Estimated by a model fitted to DFT

The As_Ga-P_Ga complex in zinc-blende GaAs was studied in surrogate HSE06, where its complex binding energy for total charge +3 equals -0.46 eV.

The +3 state of Cl_O + V_O complex in ZrO2 (tetragonal) was studied in ML-predicted HSE06, where its migration barrier equals 1.46 eV.

Niobium on the silicon site next to a missing silicon atom in α-quartz SiO2 (P3221) was studied in ML-HSE06, where its binding energy at E_F = mid-gap equals 4.08 eV.

Within estimated HSE06, Ga substituting for Cu with N at a site normally held by O as its nearest neighbour in cuprite Cu2O (remark: shallow levels aren't counted) is found to have a transition level above valence band (+1/0) of 1.41 eV.

Within ML-estimated HSE06, the C_S-Ti_W pair in 2H-WS2 (remark: shallow levels aren't counted) is found to have a thermodynamic -1/-2 level above the valence band of 0.9 eV.

Within ML-predicted HSE06, Ti-site Ta with an adjacent Ti vacancy [-3] in TiO2 (anatase) is found to have a long-range migration barrier of 2.87 eV.

Within ML-HSE06, Fe atom at an interstitial site, q = +2 in HfZrO4 (ordered ferroelectric) is found to have an energy barrier for diffusion (excluding formation) of 2.64 eV.

Within ML-predicted r2SCAN, N migration by the interstitial mechanism in Y2O3 (Ia-3) (bixbyite, charge +3) is found to have a migration enthalpy of 1.02 eV.

Within ML-estimated HSE06, a Fe_i interstitial beside a Cu_i interstitial in α-Al2O3 (R-3c) is found to have a neutral binding energy of 0.97 eV.

Within surrogate HSE06, Se on O's site next to interstitial N in rock-salt MgO is found to have a binding energy evaluated at mid-gap of -0.04 eV.

Sn on W's site next to interstitial N in 2H-WSe2 was studied in surrogate HSE06, where its defect-pair binding energy for Sn_W(-1) + N_i(+1) → Sn_W–N_i(0) equals 1.34 eV.

Li substituting for Mo as a nearest neighbour of the Se_S substitutional defect in 2H-MoS2 (P63/mmc) was studied in ML-HSE06, where its binding energy (positive if they attract) (Li_Mo(-2) + Se_S(0) → Li_Mo–Se_S(-2)) equals 0.2 eV.

Within ML-HSE06, a complex of a V_O vacancy and an extra, interstitial Ni atom in rutile SnO2 is found to have a binding energy (positive if they attract) (v_O(+2) + Ni_i(+2) → v_O–Ni_i(+4)) of -1.33 eV.

Within ML-estimated HSE06, the As_C-F_i complex in cubic diamond (C) is found to have a binding energy for As_C(+1) + F_i(-1) → As_C–F_i(0) of 0.89 eV.

Within surrogate HSE06, the Be_Zn-Mg_Zn complex in wurtzite ZnO (P63mc) is found to have a binding energy associated with Be_Zn(+1) + Mg_Zn(0) → Be_Zn–Mg_Zn(+1) of 0 eV.

Cu on Ga's site next to Ga on As's site in CuAu-I ordered InGaAs2 (P-4m2) (an ordered alloy) was studied in ML-HSE06, where its pair binding energy for a Fermi level at the valence band's top equals 1.3 eV.

Within estimated HSE06, B on the Sn site next to Y in place of one Sn atom in α-SnO (P4/nmm) is found to have a charge-neutral pair binding energy of 0.76 eV.

Within ML-predicted HSE06, Cr interstitial with charge -1 in Si (Fd-3m) (diamond-cubic) is found to have a long-range migration barrier of 0.75 eV.

The 1NN complex of Ge at a site normally held by Hf with a vacancy on the Si sublattice in HfSiO4 (I41/amd) was studied in ML-estimated HSE06, where its binding energy (positive if they attract) (Ge_Hf(0) + v_Si(-4) → Ge_Hf–v_Si(-4)) equals 0.73 eV.

Within surrogate HSE06, the 1NN complex of P at a site normally held by N with the Be_i defect in cubic BN (remark: shallow levels aren't counted) is found to have a +2/+1 charge-state transition energy above the VBM of 3.88 eV.

Within estimated HSE06, the Zn monovacancy as a nearest neighbour of Y substituting for Zn in zinc-blende ZnSe (F-43m) (remark: shallow levels aren't counted) is found to have a +1/0 charge-state transition energy above the VBM of 0.35 eV.

Within ML-estimated HSE06, the first-neighbour pair formed by the C_N substitutional defect and Fe at a site normally held by Al in wurtzite AlN (P63mc) is found to have a binding energy for all-neutral constituents of 0.88 eV.

The As_Si-K_i complex in beta-Si3N4 (P63/m) was studied in ML-predicted HSE06, where its defect-pair binding energy for As_Si(-1) + K_i(-1) → As_Si–K_i(-2) equals 2.18 eV.

Y on Ga's site next to a vacancy of Ga in zinc-blende GaSb was studied in ML-predicted HSE06 (remark: shallow levels aren't counted), where its (-1/-2) level measured from the valence band maximum equals 0.35 eV.

Within estimated HSE06, interstitial C paired with the In monovacancy at nearest-neighbour distance in zinc-blende InP is found to have a binding energy in the neutral charge state of 3.24 eV.

Within ML-HSE06, the Zn_Ca substitutional defect in the first coordination shell of a single Ni interstitial in CaF2 (Fm-3m) is found to have a binding energy of the pair in charge state +2 of 0.78 eV.

C on Si's site next to Se on Si's site in 4H-SiC (P63mc) was studied in surrogate HSE06 (remark: shallow levels aren't counted), where its transition level below conduction band (+1/0) equals 1.03 eV.

Within ML-predicted HSE06, La replacing a Hf atom paired with an extra, interstitial N atom in m-HfO2 is found to have a fixed-charge binding energy for La_Hf(0) + N_i(+3) → La_Hf–N_i(+3) of 0.79 eV.

The Be interstitial in the 0 charge state in zinc-blende ZnTe was studied in surrogate r2SCAN, where its migration barrier equals 0.64 eV.

Within ML-estimated HSE06, a single Cr interstitial as a nearest neighbour of Sc substituting for In in crystalline InGaZnO4, with Ga and Zn ordered in rows (remark: shallow levels aren't counted) is found to have a ε(+1/0) referenced to the valence band edge of 2.82 eV.

Within ML-HSE06, the first-neighbour pair formed by Ti at a site normally held by La and Ba at a site normally held by Al in rhombohedral LaAlO3 (R-3c) (remark: shallow levels aren't counted) is found to have a transition level above valence band (+2/+1) of 1 eV.

Within estimated HSE06, the Cu interstitial with the F_O substitutional defect as its nearest neighbour in beta-Ga2O3 (remark: shallow levels aren't counted) is found to have a transition level for +3/+2 relative to the VBM of 1.46 eV.